Estimates for ideal, clean interfaces

1. LuPd(100) [Pm-3m] grown on Sm2O2S(0001) [P-3m1]: ML-estimated r²SCAN+rVV10 (remark: this method failed a lab check: work of separation) interfacial work of separation 2.13 J/m²